A fitted model's guesses for possibly hypothetical materials (not first-principles results)

ML-r2SCAN+rVV10 shifted to the HSE06 gap run on Mg16ScAl7Bi8P8 (space group C2/m, No. 12) finished: photon energy hν at the 10 per micron onset of direct absorption = 1.7 eV
ML-r2SCAN shifted to the HSE06 gap run on K2SrTh2W6O24 (space group P-1, No. 2) finished: photon energy hν at the 10 per micron onset of direct absorption = 5.4 eV
ML-r2SCAN+rVV10 shifted to the HSE06 gap run on CdHgRu2Br6F6 (space group P-1, No. 2) finished: photon energy hν at the 10 per micron onset of direct absorption = 2.4 eV
ML-r2SCAN+rVV10 shifted to the HSE06 gap run on ordered Rb0.5Cs1.5Te (space group P-4m2, No. 115) finished: photon energy hν at the 10 per micron onset of direct absorption = 3.4 eV